# Output of a DFT surrogate (not calculations)

Task: estimate the ML-r²SCAN result for MgSc2Ga2O7 [P63mc, hexagonal].
Answer: conduction-band effective mass 0.45 m_e

Task: estimate the ML-HSE result for interstitial La in LaF3 [P-3c1] (remark: further charges may be stable).
Answer: (+/0) thermodynamic transition level above the valence band edge 7.85 eV

Task: estimate the ML-r²SCAN result for Gd3Zn3O [Fd-3m, cubic].
Answer: electron-phonon resistivity at 300 K 138 uOhm cm

Q: What does an ML model of a learned potential give for Te0.65Si0.18As0.17 glass?
A: The mass density (ρ) is 4.81 g/cm^3.

Q: What does ML-r²SCAN give for the (11-22) surface of Ti3Zr2Si3 [P63/mcm]?
A: The E_vac − EF is 3.78 eV.

Task: estimate the ML-r²SCAN result for the amorphous HfO2/Ir3Ga interface, with 2 O/nm² at the interface (remark: a learned potential made the glass).
Answer: work of separation W_sep without relaxation 2.14 J/m^2

Task: estimate the ML-r²SCAN result for Si0.72Al0.28O1.86 glass (remark: a learned potential made the glass).
Answer: static dielectric constant 4.54

Q: What does ML-r²SCAN give for the Rb2CdGe2Se4 (110) surface [Iba2, orthorhombic]?
A: The IP is 4.29 eV.

Q: What does ML-r²SCAN give for Nb2Ga6Bi18O41 [P222, orthorhombic]?
A: The optical permittivity ε_opt is 5.54.

Task: estimate the ML-HSE result for CsNi2(BO3)Cl2 [R32, rhombohedral].
Answer: optical permittivity ε_opt 2.73

Task: estimate the ML-r²SCAN result for V_{C}^{0} in Hf5TiC6 [C2/m, monoclinic] (C-rich).
Answer: E_f 1.01 eV

Task: estimate the ML model of a dielectric-dependent hybrid + spin-orbit coupling result for KNbO3/Sr0.5Pb0.5TiO3 on KNbO3(001) (remark: this method failed a lab check).
Answer: barrier height for electrons going from KNbO3 to Sr0.5Pb0.5TiO3 0.59 eV

Task: estimate the ML-r²SCAN result for the interface between VNi2 and O-terminated diamond (110).
Answer: interfacial energy σ -1.84 J/m^2

Q: What does ML-r²SCAN give for Nb2ScP2 [Immm, orthorhombic]?
A: The incompressibility is 160 GPa.

Q: What does ML-r2SCAN+rVV10 with HSE06 band edges give for the Na (110)–rock salt-structured SrO (001) interface?
A: The Schottky barrier Φn is 1.42 eV.

Q: What does ML-r²SCAN give for HfZn3Pt2S9O36 [Cmc21, orthorhombic]?
A: The conduction-band effective mass is 8.5 m_e.